{"formula": "cubic Al₃GaSb₄", "sg": "P-43m", "case": "substitutional magnesium on the gallium site", "xc": "ML-HSE", "remark": "further charges may be stable", "(1-/0) defect level above the top of the valence band [eV]": 0.04}
{"formula": "Na5Y4Ge4O16F", "sg": "I-4", "case": "F vacancy", "xc": "ML-r2SCAN with HSE06 band edges", "remark": "further charges may be stable", "(1-/0) defect level above the top of the valence band [eV]": 5.44}
{"formula": "tetragonal V₂ZrCaO₈", "sg": "I-4m2", "case": "substitutional aluminum on the zirconium site", "xc": "ML-HSE", "remark": "further charges may be stable", "(1-/0) defect level above the top of the valence band [eV]": 0.91}
{"formula": "HfS2", "sg": "Fd-3m", "case": "Nb on Hf's site", "xc": "ML-r2SCAN with HSE06 band edges", "remark": "further charges may be stable", "(1-/0) defect level above the top of the valence band [eV]": 1.44}
{"formula": "orthorhombic lanthanum orthotantalate", "sg": "Pbcm", "case": "substitutional nitrogen on the oxygen site", "xc": "ML-HSE", "remark": "further charges may be stable", "(1-/0) defect level above the top of the valence band [eV]": 1.81}
{"formula": "Sc2Si2O7", "sg": "C2/m", "case": "N on O's site", "xc": "ML-HSE", "remark": "further charges may be stable", "(1-/0) defect level above the top of the valence band [eV]": 2.89}
{"formula": "cubic gallium monophosphide", "sg": "F-43m", "case": "vacancy on the phosphorus sublattice", "xc": "ML-r2SCAN+rVV10 with HSE06 band edges", "remark": "further charges may be stable", "(1-/0) defect level above the top of the valence band [eV]": 1.32}
{"formula": "orthorhombic sodium monophosphide", "sg": "P2₁2₁2₁", "case": "substitutional silicon on the phosphorus site", "xc": "ML-r2SCAN with HSE06 band edges", "remark": "further charges may be stable", "(1-/0) defect level above the top of the valence band [eV]": 0.65}
{"formula": "monoclinic ZnSiAsP", "sg": "Cc", "case": "substitutional nitrogen on the phosphorus site", "xc": "ML-HSE", "remark": "further charges may be stable", "(1-/0) defect level above the top of the valence band [eV]": 1.70}
{"formula": "rhombohedral cuprous thiocyanate", "sg": "R3m", "case": "hydrogen interstitial defect", "xc": "ML-HSE", "remark": "further charges may be stable", "(1-/0) defect level above the top of the valence band [eV]": 1.03}
{"formula": "C3H9IN6O", "sg": "P1", "case": "I on C's site", "xc": "ML-HSE", "remark": "further charges may be stable", "(1-/0) defect level above the top of the valence band [eV]": 2.36}
{"formula": "monoclinic Cd₂Si₂AsP₃", "sg": "C2", "case": "substitutional aluminum on the silicon site", "xc": "ML-r2SCAN with HSE06 band edges", "remark": "further charges may be stable", "(1-/0) defect level above the top of the valence band [eV]": 0.01}
{"formula": "monoclinic Tb₃ONSe₂", "sg": "C2/m", "case": "substitutional sulfur on the selenium site", "xc": "ML-r2SCAN with HSE06 band edges", "remark": "further charges may be stable; 4f levels left out", "(1-/0) defect level above the top of the valence band [eV]": 3.09}
{"formula": "CsNaAg2Te2", "sg": "C2/m", "case": "Na vacancy", "xc": "ML-HSE", "remark": "further charges may be stable", "(1-/0) defect level above the top of the valence band [eV]": 0.05}
{"formula": "AgAl3As2Te2", "sg": "P-4m2", "case": "La on Te's site", "xc": "ML-HSE", "remark": "further charges may be stable", "(1-/0) defect level above the top of the valence band [eV]": 0.81}
{"formula": "triclinic Ga₃Al₃CaLi₂Si₇Se₁₀", "sg": "P-1", "case": "vacancy on the lithium sublattice", "xc": "ML-DD-RSH-CAM", "remark": "further charges may be stable", "(1-/0) defect level above the top of the valence band [eV]": 0.22}